Estimates for ideal, clean interfaces

Crystal; Functional; Remark; Result
rhombohedral SrZrN2(10-14) covered by orthorhombic Co2Si(100); ML-r²SCAN+rVV10; this method failed a lab check: work of separation; work per unit area to separate the interface into two free surfaces 3.12 J m-2
cubic BaSnO3(100) covered by cubic SrMg(100); ML-r²SCAN+rVV10; this method failed a lab check: work of separation; work per unit area to separate the interface into two free surfaces 3.31 J m-2
SrMoO3(110)/Ag(111) interface; ML-r²SCAN+rVV10; this method has passed no lab check, and failed one on pairs that react; reversible work per unit area to separate the interface into two free surfaces 1.01 J m-2
cubic Sc2O3(110) covered by C40 NbGe2(10-10); ML-r²SCAN+rVV10; this method failed a lab check: work of separation; work per unit area to separate the interface into two free surfaces 1.97 J m-2
Fm-3m Cs2TeBr6(100) on P63mc ZnO(11-20); ML-r²SCAN+rVV10; -; work per unit area to separate the interface into two free surfaces 0.29 J m-2
Pm-3m YAg(110) on P6/mmm AlB2(0001); ML-r²SCAN+rVV10; -; work per unit area to separate the interface into two free surfaces 3.08 J m-2
MgGa2O4(001)/Ir(111) interface; ML-r²SCAN+rVV10; this method failed a lab check: a work of adhesion's change between two substrates; reversible work per unit area to separate the interface into two free surfaces 1.08 J m-2
cubic Ag2O(110) covered by CsCl-type YbIn(111); ML-r²SCAN+rVV10; this method failed a lab check: work of separation; work per unit area to separate the interface into two free surfaces 3.38 J m-2
Cmc21 Ge2ON2(110) on R-3m Bi2Te3(0001); ML-r²SCAN+rVV10; -; work per unit area to separate the interface into two free surfaces 0.42 J m-2
tetragonal Pb2ZrTiO6(110) [perovskite (100)] covered by half-Heusler VFeSb(100); ML-r²SCAN+rVV10; -; work per unit area to separate the interface into two free surfaces 1.59 J m-2
orthorhombic Ag2O3(010) covered by cubic ScB12(100); ML-r²SCAN+rVV10; this method failed a lab check: work of separation; work per unit area to separate the interface into two free surfaces 6.91 J m-2
tetragonal ZnSnP2(110) covered by tetragonal InGaP2(112) [zincblende (110)]; ML-r²SCAN+rVV10; -; work per unit area to separate the interface into two free surfaces 1.86 J m-2